Surrogate-model predictions

| Compound | Functional | Remark | Result |
|---|---|---|---|
| orthorhombic Ni2Ge(001) grown on tetragonal IrO2(110) | estimated r2SCAN+rVV10 | - | interface separation energy 2.79 J/m2 |
| Fm-3m Au(110) on I41/amd Mo2N(101) | estimated r2SCAN+rVV10 | - | interface separation energy 4.12 J/m2 |
| Tl(0001)–N-ended Ta2N(−12−11) interface | estimated r2SCAN+rVV10 | this method has passed no lab check, and failed one on pairs that react | work of interfacial separation per unit area 1.37 J/m2 |
| cubic ScAl3(111) grown on cubic TlBr(110) | estimated r2SCAN+rVV10 | this method failed a lab check: work of separation | interface separation energy 0.65 J/m2 |
| orthorhombic IrSi(010) grown on hexagonal C(0001) | estimated r2SCAN+rVV10 | - | interface separation energy 0.38 J/m2 |
| orthorhombic CaBr2(110) grown on hexagonal BeO(11-20) | estimated r2SCAN+rVV10 | - | interface separation energy 0.29 J/m2 |
| cubic TiIr3(111) grown on hexagonal Os(10-11) | estimated r2SCAN+rVV10 | - | interface separation energy 6.33 J/m2 |
| cubic LaZn(100) grown on cubic TiRu(110) | estimated r2SCAN+rVV10 | - | interface separation energy 3.2 J/m2 |
| tetragonal Sn(100) grown on cubic ScPt3(100) | estimated r2SCAN+rVV10 | - | interface separation energy 3.12 J/m2 |
| cubic VH2(111) grown on hexagonal Ru(0001) | estimated r2SCAN+rVV10 | - | interface separation energy 4.02 J/m2 |
| Sr(111)–ZrSi2(001) interface | estimated r2SCAN+rVV10 | this method has passed no lab check, and failed one on pairs that react | work of interfacial separation per unit area 1.55 J/m2 |
| Mg(0001)–Sn-ended Zr2SnC(0001) interface | estimated r2SCAN+rVV10 | this method has passed no lab check, and failed one on pairs that react | work of interfacial separation per unit area 1.77 J/m2 |